| Crystal | Symmetry | Functional | Cell volume per atom [Å³/atom] |
|---|---|---|---|
| HfTh2PN2 | C2/m | ML-r²SCAN | 18 |
| Zn3GeAs4Se12 | Aea2 | ML-HSE06 | 28 |
| Sr2InSnO6 | P6_3/mmc | ML-r²SCAN | 15 |
| NbRuGa2 | P4/mmm | ML-r²SCAN | 15 |